Machine-learning estimates, not calculations

{"formula": "P42/mnm MoO2(001) on Fm-3m HfC(100)", "xc": "ML-r2SCAN+rVV10", "work of separation [J/m²]": 1.71}
{"formula": "I4/mcm Mo2B(001) on Cmc21 SrBi2Ta2O9(100)", "xc": "ML-r2SCAN+rVV10", "remark": "this method failed a lab check: work of separation", "work of separation [J/m²]": 3.82}
{"formula": "LaS(100)/AlP(110)", "xc": "ML-r2SCAN+rVV10", "remark": "this method failed a lab check: work of separation", "work of separation [J/m²]": 0.9}
{"formula": "TaSi2(10-10)/YB2(10-11)", "xc": "ML-r2SCAN+rVV10", "work of separation [J/m²]": 3.5}
{"formula": "Al(110)/Ga(111)", "xc": "ML-r2SCAN+rVV10", "work of separation [J/m²]": 1.53}
{"formula": "Nb5Te4(100)/TaSe3(10-2)", "xc": "ML-r2SCAN+rVV10", "work of separation [J/m²]": 0.38}
{"formula": "cubic C(100)/Sr2SnS4(100)", "xc": "ML-r2SCAN+rVV10", "work of separation [J/m²]": 0.74}
{"formula": "Fm-3m SrF2(110) on I-4 ZnAl2Te4(100)", "xc": "ML-r2SCAN+rVV10", "work of separation [J/m²]": 0.16}
{"formula": "NbSe3(001)/NbGe2(10-10)", "xc": "ML-r2SCAN+rVV10", "work of separation [J/m²]": 1.59}
{"formula": "TiH2(101)/Rh(100)", "xc": "ML-r2SCAN+rVV10", "work of separation [J/m²]": 4.35}
{"formula": "V(110)/ZrPtGe(100)", "xc": "ML-r2SCAN+rVV10", "work of separation [J/m²]": 3.9}
{"formula": "CaCl2(010)/GaSb(110)", "xc": "ML-r2SCAN+rVV10", "work of separation [J/m²]": 0.67}
{"formula": "V2AlC(0001)/Ta6S(001)", "xc": "ML-r2SCAN+rVV10", "work of separation [J/m²]": 4.43}
{"formula": "LaP(100)/CdP2(100)", "xc": "ML-r2SCAN+rVV10", "work of separation [J/m²]": 0.74}
{"formula": "Ti3SiC2(0001)/AgGaSe2(103)", "xc": "ML-r2SCAN+rVV10", "remark": "this method failed a lab check: work of separation", "work of separation [J/m²]": 3.31}
{"formula": "ZrTe3(001)/B(11-20)", "xc": "ML-r2SCAN+rVV10", "remark": "this method failed a lab check: work of separation", "work of separation [J/m²]": 1.25}
{"formula": "NdHg(111)/Na3Sb(0001)", "xc": "ML-r2SCAN+rVV10", "remark": "this method failed a lab check: work of separation", "work of separation [J/m²]": 1.15}
{"formula": "Pt3Sn(111) on OsO2(110) (rutile structure)", "xc": "ML-r2SCAN+rVV10", "remark": "this method has passed no lab check, and failed one on pairs that react", "work of separation [J/m²]": 2.11}
{"formula": "Ti5Al2C3(0001)/CaTiO3(100)", "xc": "ML-r2SCAN+rVV10", "remark": "this method failed a lab check: work of separation", "work of separation [J/m²]": 2.94}
{"formula": "P4/mmm CuAu(101) on P63/mmc Cd(0001)", "xc": "ML-r2SCAN+rVV10", "work of separation [J/m²]": 1.8}
{"formula": "WSi2(001)/PtGe2(010)", "xc": "ML-r2SCAN+rVV10", "work of separation [J/m²]": 2.35}
{"formula": "NbPd3(112)/YB12(110)", "xc": "ML-r2SCAN+rVV10", "work of separation [J/m²]": 3.94}
{"formula": "P63/mmc Zr(10-10) on P63/mmc MoTe2(0001)", "xc": "ML-r2SCAN+rVV10", "remark": "this method failed a lab check: work of separation", "work of separation [J/m²]": 1.38}
{"formula": "Cu2CdSiTe4(001)/cubic CuI(110)", "xc": "ML-r2SCAN+rVV10", "work of separation [J/m²]": 0.22}
{"formula": "P-3m1 CaMg2As2(10-11) on R-3m TlSbTe2(0001)", "xc": "ML-r2SCAN+rVV10", "work of separation [J/m²]": 0.4}
{"formula": "ScB2(11-20)/Rb2PtS2(001)", "xc": "ML-r2SCAN+rVV10", "remark": "this method failed a lab check: work of separation", "work of separation [J/m²]": 0.49}
{"formula": "Fm-3m LaTe(100) on Im-3m K(100)", "xc": "ML-r2SCAN+rVV10", "work of separation [J/m²]": 0.31}
{"formula": "LaRh(010)/Ga(111)", "xc": "ML-r2SCAN+rVV10", "work of separation [J/m²]": 2.3}
{"formula": "As(0001)/RbTmS2(10-14)", "xc": "ML-r2SCAN+rVV10", "remark": "this method failed a lab check: work of separation", "work of separation [J/m²]": 0.34}
{"formula": "CrB(111)/Cu2HgGeS4(110)", "xc": "ML-r2SCAN+rVV10", "remark": "this method failed a lab check: work of separation", "work of separation [J/m²]": 1.79}
{"formula": "R-3 Pd20Te7(11-20) on R-3m YOF(0001)", "xc": "ML-r2SCAN+rVV10", "remark": "this method failed a lab check: work of separation", "work of separation [J/m²]": 0.38}
{"formula": "Tm(10-10)/Ba2Nb5O9(001)", "xc": "ML-r2SCAN+rVV10", "work of separation [J/m²]": 2.77}